Surrogate-model predictions

| Formula | Method | Remark | Work of separation [J/m²] |
|---|---|---|---|
| Pm-3m MgPd(110) on Pnnm CaBr2(010) | ML-predicted r2SCAN+rVV10 | this method failed a lab check: work of separation | 0.47 |
| Fd-3m YRh2(110) on I4/mcm Ba3SiO5(112) | ML-predicted r2SCAN+rVV10 | this method failed a lab check: work of separation | 1.53 |
| Pmmn RuB2(100) on P63/mcm Hf5Si3(0001) | ML-predicted r2SCAN+rVV10 | - | 3.95 |
| cubic TbHg(110) on a rhombohedral LaAlO₃(112̄0) substrate | ML-predicted r2SCAN+rVV10 | this method failed a lab check: work of separation | 1.94 |
| trigonal V₆C₅(0001) on an orthorhombic Al₄CO₄(110) substrate | ML-predicted r2SCAN+rVV10 | this method failed a lab check: work of separation | 1.71 |
| P63/mmc MnBi(10-10) on Cmcm BaPd(010) | ML-predicted r2SCAN+rVV10 | - | 1.07 |
| monoclinic NbTe₂(201̄) on a tetragonal Hf₃Si₂(110) substrate | ML-predicted r2SCAN+rVV10 | - | 2.63 |
| tetragonal ThSiO₄(110) on a tetragonal RbN₃(101) substrate | ML-predicted r2SCAN+rVV10 | - | 0.8 |
| cubic ErMg(110) on a cubic VN(100) substrate | ML-predicted r2SCAN+rVV10 | - | 2.51 |
| P63/mmc AuSn(10-10) on C2/m Nb2Se(001) | ML-predicted r2SCAN+rVV10 | - | 1.01 |
| orthorhombic PtSi(101) on a rhombohedral LaCuO₂(011̄2) substrate | ML-predicted r2SCAN+rVV10 | this method failed a lab check: work of separation | 1.21 |
| orthorhombic AlTaO₄(010) on a hexagonal BeO(112̄0) substrate | ML-predicted r2SCAN+rVV10 | - | 2.16 |
| Cmcm TaB(010) on I4/mmm ZrH2(112) | ML-predicted r2SCAN+rVV10 | - | 4.33 |
| hexagonal GaN(0001)A on a 4H SiC(0001)A substrate | ML-predicted r2SCAN+rVV10 | - | 4.15 |
| Fm-3m Co2FeAl(100) on Pbam Ru5Si3(010) | ML-predicted r2SCAN+rVV10 | - | 4.08 |
| corundum-structured In₂O₃(112̄0)–Sb(0001) interface | ML-predicted r2SCAN+rVV10 | this method failed a lab check: a work of adhesion's change between two substrates | 0.52 |
| tetragonal Cu₂ZnSnS₄(001) on a tetragonal Ca₄Bi₂O(001) substrate | ML-predicted r2SCAN+rVV10 | - | 0.97 |
| cubic Fe₄N(100) on an orthorhombic Ti₆Ge₅(010) substrate | ML-predicted r2SCAN+rVV10 | - | 4.3 |
| hexagonal Be(0001) on a cubic Si(111) substrate | ML-predicted r2SCAN+rVV10 | this method failed a lab check: work of separation | 2.44 |
| rhombohedral Ti₈C₅(011̄2) on a tetragonal Sr₂ZnN₂(001) substrate | ML-predicted r2SCAN+rVV10 | this method failed a lab check: work of separation | 1.1 |
| cubic VH₂(110) on a tetragonal Pb₂ZrTiO₆(100) [perovskite (110)] substrate | ML-predicted r2SCAN+rVV10 | this method failed a lab check: work of separation | 1.73 |
| orthorhombic W₂C(101) on a cubic LaSn₃(111) substrate | ML-predicted r2SCAN+rVV10 | - | 2.97 |
| hexagonal BN(0001) on an orthorhombic Al₄CO₄(110) substrate | ML-predicted r2SCAN+rVV10 | - | 0.39 |
| hexagonal Hf₅Si₃(101̄1) on an orthorhombic RbO(011) substrate | ML-predicted r2SCAN+rVV10 | this method failed a lab check: work of separation | 0.91 |